Compound & Space group & Method & Remark & Result \\
\hline
In0.25Ga0.75As/ZnS on GaAs(110) & - & ML-HSE06+SOC & this method failed a lab check & valence-band edge of In₀.₂₅Ga₀.₇₅As above that of ZnS 1.53 eV \\
Ba4Ga4CuIrPt & Pm & ML-r²SCAN & - & bulk modulus B0 36.3 GPa \\
Sm₂O₂Te (101) grown on SiGe (110) & - & ML-r2SCAN+rVV10 with HSE06 band edges & 4f levels left out & valence-band edge of Sm₂O₂Te above that of SiGe -0.08 eV \\
Sb₂Te (0001)/CdTe (110), coincidence cell 2 & - & ML-r2SCAN+rVV10 & this method failed a lab check & interface separation energy 0.24 J m-2 \\